These calculated values have been blurred a little, so none is exact

Calculations on the hydrogen-antimony pair (Hᵢ–Sb_Si) in zinc-blende Si₀.₅Ge₀.₅ (an ordered alloy) with approximate HSE06 (remark: Sb_Si–H_i(0) can rearrange into a lower defect; Sb_Si–H_i can rearrange into a lower defect) yield a pair binding energy (energy cost of separating the pair) for (Sb_Si–Hᵢ)[0] formed from Sb_Si[+1] + Hᵢ[-1] of 0.45 eV.
Calculations on B on Ga's site next to F on N's site in wurtzite GaN [P63mc] with approximate HSE06 yield a pair binding energy (energy cost of separating the pair) for E_F at the CBM of 1.5 eV.
Calculations on the nitrogen-gold pair (N_Si–Au_Si) in Si with approximate HSE06 yield a pair binding energy (energy cost of separating the pair) for neutral pair from neutral constituents of 1.83 eV.
With approximate HSE06, we obtain for N on O's site next to Y on Zr's site in HfZrO4 [Pc] (an ordered alloy) a pair binding energy (energy cost of separating the pair) for neutral pair from neutral constituents of 1.95 eV.
Calculations on the hydrogen-carbon pair (Hᵢ–C_N) in sinoite (Si₂N₂O) with approximate HSE06 yield a pair binding energy (energy cost of separating the pair) for neutral pair from neutral constituents of 4.58 eV.
With approximate HSE06, we obtain for Cl on Se's site next to O on Se's site in 2H-WSe2 [P63/mmc] a pair binding energy (energy cost of separating the pair) for neutral pair from neutral constituents of 0.02 eV.
With approximate HSE06, we obtain for the vacancy-fluorine pair (V_O–F_O) in alpha-quartz SiO₂ [No. 154] a pair binding energy (energy cost of separating the pair) for (F_O–V_O)[+1] formed from F_O[+1] + V_O[0] of 0.31 eV.
Calculations on the vacancy-indium pair (V_Ga–In_Ga) in β-Ga₂O₃ [No. 12] with approximate HSE06 (remark: In_Ga–v_Ga(-3) may not be converged; In_Ga–v_Ga can rearrange into a lower defect; v_Ga can rearrange into a lower defect) yield a pair binding energy (energy cost of separating the pair) for (In_Ga–V_Ga)[-3] formed from In_Ga[0] + V_Ga[-3] of -0.01 eV.